Compound & Symmetry & Functional & Predicted band gap [eV] \\
\hline
PaF5 & Cmc21 & ML-GW (G₀W₀@HSE06) & 9.4 \\
Ag2CoO5 & C2/c & ML-HSE06 & 0.1 \\
Al$_3$TeS$_2$ & Cm, no. 8 & ML-HSEsol & 2.0 \\
Be7Zn3Co5B15O40 & P4nc & ML-HSE06 & 4.0 \\